Learned estimates of DFT results for possibly hypothetical materials.

In2WO5 (space group #9)
functional: ML-DFT (r2SCAN)
predicted band gap: 1.18 eV

ErTa3C4(010) (space group #65)
functional: ML-BEEF-vdW, on RPBE's structures
adsorption energy of H by BEEF-vdW: -0.16 eV

amorphous AlLaOxNy (Al:La = 57:43, O:N = 78:22)
functional: ML-r²SCAN+rVV10
remark: a learned potential made the glass
density: 4.80 g/cm³

film of tetragonal titanium trialuminide (112) on cubic YNiSb (110)
functional: ML-r²SCAN+rVV10 with HSE06 band edges
remark: this method failed a lab check
electron barrier: 0.14 eV

Ti2In (space group #62), neutral missing indium atom, indium chemical potential at its upper limit
functional: ML-DFT (r2SCAN)
formation energy: 2.78 eV

amorphous B57C43 (density 1.772 g/cm³)
functional: ML-r²SCAN+rVV10
remark: a learned potential made the glass
Young's modulus: 177 GPa

Mg3Cu4Si (space group #139)
functional: ML-DFT (r2SCAN)
bulk modulus: 94 GPa

Ca2AuP (space group #166)
functional: ML-r²SCAN+rVV10
electron effective mass: 0.262 electron masses

hafnium disulfide monolayer/antimony (0001)
functional: ML-r²SCAN+rVV10
unrelaxed work of separation: 0.25 J/m²

NaTlFe7 (space group P-43m)
functional: ML-DFT (r2SCAN)
predicted band gap: 0.00 eV

Mg2Ge(331) (space group #225), from the bulk band edges
functional: ML-DFT (r2SCAN)
ionization energy: 3.71 eV

Sr3MnTiO7 (space group #107), neutral missing oxygen atom, oxygen chemical potential at its upper limit
functional: ML-r²SCAN+U
formation energy: 1.87 eV

Ba6Sr9Zr4V8 (space group R3m)
functional: ML-DFT (r2SCAN)
predicted band gap: 0.00 eV

Y3FeNi9Sn3 (space group P21)
functional: ML-DFT (r2SCAN)
mean linear thermal expansion at 300 K: 12.5 ppm/K

2L-YGaCl
functional: ML-r²SCAN+rVV10
remark: this method failed a lab check
work of separation: 0.262 J/m²

P-3m1 BaMg2Bi2(0001) on Fm-3m LiI(111)
functional: ML-r²SCAN+rVV10 with HSE06 band edges
valence offset (film less substrate): 2.77 eV

LiCu3SiAgTe3S3 (space group P1)
functional: ML-DFT (r2SCAN)
predicted band gap: 0.00 eV

WV2Te4S2 (space group #164)
functional: ML-r²SCAN+rVV10
plasma frequency: 0.95 eV

MgIn6Al2 (space group C2/c)
functional: ML-DFT (r2SCAN)
formation energy: 0.05 eV per atom

Fm-3m Mg2Si(111) on F-43m GaAs(100), fit 2
functional: ML-r²SCAN+rVV10 with HSE06 band edges
valence offset (film less substrate): -0.05 eV

Hf3TiO8 (space group #2), lithium interstitial defect
functional: ML-r²SCAN with HSE06 band edges
remark: further charges may be stable
transition level above valence band (+1/0): 3.74 eV

Cs2ZnGeCl6 (space group #225)
functional: ML-r²SCAN+U+rVV10
formation energy: -1.66 eV per atom

BaNiAlSi2(101) (space group #131)
functional: ML-DFT (r2SCAN)
work function: 2.90 eV

Cs2K3RbSi18As18 (space group #11)
functional: ML-hybrid DFT (HSE06)
predicted band gap: 1.67 eV

amorphous Hf83Lu17 oxynitride with 22% N
functional: ML-r²SCAN+rVV10
remark: a learned potential made the glass
formation energy: -3.28 eV/atom

Ag11S9(0001) (space group #160)
functional: ML-DFT (r2SCAN)
adsorption energy of S by r2SCAN: 0.37 eV

Ti4NiAl(310) (space group #124)
functional: ML-DFT (r2SCAN)
work function: 3.94 eV

monoclinic tantalum diantimonide (001)/cubic germanium (111) stack
functional: ML-r²SCAN+rVV10
remark: this method failed a lab check
work of separation: 2.32 J/m²

Ca2InSn (space group #38)
functional: ML-DFT (r2SCAN)
bulk modulus: 39.2 GPa

AgSbS2 (space group Fdd2), at 300 K
functional: ML-DFT (r2SCAN)
isotopically pure lattice thermal conductivity: 0.59 W/(m K)

interface of GaPSb (6.25% Sb) with aluminum phosphide, pseudomorphic on InP(001)
functional: ML-HSE06 + spin-orbit coupling
remark: this method failed a lab check
electron barrier from the first layer into the second: -0.11 eV

ZrAs2O7 (space group #2)
functional: ML-DFT (r2SCAN)
hole mass: 8.7 m_e